Task: estimate the ML-DFT-r2SCAN result for ScTi4Mo5 (P4/mmm).
Answer: reflectance (633 nm) 56.7 %

Task: estimate the ML-DFT-r2SCAN result for Ba3NbSi13TcRh12 (I4/m).
Answer: permittivity at 633 nm (ε1) 6.0